# A fitted model's guesses for possibly hypothetical materials (not simulated directly)

When Fe6Si2OS3 [No. 12] is calculated with ML-DFT-r2SCAN, the imaginary dielectric function ε2 (interband only) at 2 eV is 18. When CoPtGa2O6 [No. 2] is calculated with ML-r2SCAN+U, the magnetization M is 0.00 μB/atom.